ML estimates for possibly hypothetical materials:

Q: What does ML-r2SCAN+rVV10 with HSE06 band edges give for I4/mmm NbGa3(112) on F-43m ZnS(100) (remark: this method failed a lab check)?
A: The barrier height ΦBn is 1.65 eV.

Q: What does ML-r2SCAN+rVV10 with HSE06 band edges give for tetragonal MoSi₂(001) on top of trigonal BeF₂(10-11) (remark: this method failed a lab check)?
A: The barrier height ΦBn is 3.49 eV.

Q: What does ML-r2SCAN+rVV10 with HSE06 band edges give for hcp Os(0001) on top of cubic ZrOS(110) (remark: this method failed a lab check)?
A: The barrier height ΦBn is 1.10 eV.

Task: estimate the ML-r2SCAN+rVV10 with HSE06 band edges result for tetragonal Mo₅Si₃(110) on top of trigonal CaCd₂P₂(0001) (remark: this method failed a lab check).
Answer: barrier height ΦBn 0.71 eV